Approximate values: calculated results with some random noise added.

The approximate r²SCAN+rVV10 with HSE06 band edges prediction for the electron barrier from the lower sheet into the upper of monolayer HfNI stacked on monolayer PtSe2 is about 0.2 eV.
Turning to F-43m GaAs(100) on P63/mmc CuAlO2(10-10), the approximate r²SCAN+rVV10 with HSE06 band edges conduction offset (film less substrate) amounts to -0.15 eV.
Entry for selenium occupying the arsenic site at the boundary between the In0.5Al0.5As layer and the underlying In0.5Ga0.5As(001) (sheet concentration of 1.44×10¹⁴ atoms/cm²): approximate r²SCAN segregation energy (from the interior of In0.5Al0.5As) = -0.11 eV.
Estimated migration barrier (within the (1 0 0) plane) for O diffusing interstitially in orthorhombic YF3 (#62, -2 charge state) (approximate HSE06): about 0.73 eV.
